Machine-learning estimates, not calculations

With ML-estimated r²SCAN+rVV10, we obtain for I4/mmm Bi2O2Te(112) on P63mc InN(10-10) a work of separation of 1.48 J m-2.
With ML-estimated r²SCAN+rVV10, we obtain for the Ta<sub>3</sub>B<sub>2</sub>(110) (P4/mbm)/TaAs<sub>2</sub>(10-1) (C2/m) interface a work of separation of 3.99 J m-2.
With ML-estimated r²SCAN+rVV10, we obtain for the AlAs(100) (F-43m)/BaWO<sub>4</sub>(001) (I4<sub>1</sub>/a) interface a work of separation of 1.24 J m-2.
With ML-estimated r²SCAN+rVV10, we obtain for Immm V3B4(112) on I4/mmm K2UO4(001) (remark: this method failed a lab check: work of separation) a work of separation of 0.66 J m-2.
Calculations on MnP-type NiSi(210) with a Be(0001) overlayer with ML-estimated r²SCAN+rVV10 (remark: this method has passed no lab check, and failed one on pairs that react) yield a work of separation of 2.98 J m-2.
Calculations on I4/mcm Pt3Ge(112) on P63mc ZnO(11-20) with ML-estimated r²SCAN+rVV10 (remark: this method failed a lab check: work of separation) yield a work of separation of 1.63 J m-2.
Calculations on the Y<sub>5</sub>Ge<sub>3</sub>(0001) (P6<sub>3</sub>/mcm)/KLaS<sub>2</sub>(0001) (R-3m) interface with ML-estimated r²SCAN+rVV10 (remark: this method failed a lab check: work of separation) yield a work of separation of 0.88 J m-2.
With ML-estimated r²SCAN+rVV10, we obtain for the DyCl<sub>3</sub>(001) (Cmcm)/InGaP<sub>2</sub>(001) (P-4m2) [zincblende (100)] interface a work of separation of 0.26 J m-2.